IrZnAl8La (space group P4/mmm), (1 1 3)-oriented surface by ML-r²SCAN → WF 4.16 eV
Al12Co7 (space group P-1), (0 1 -1)-oriented surface by ML-r²SCAN → WF 4.40 eV
TiCa4S4 (space group I4/m), (1 1 0)-oriented surface by ML-r²SCAN → WF 2.13 eV
Os2B (space group Fddd), (1 3 1)-oriented surface by ML-r²SCAN → WF 5.24 eV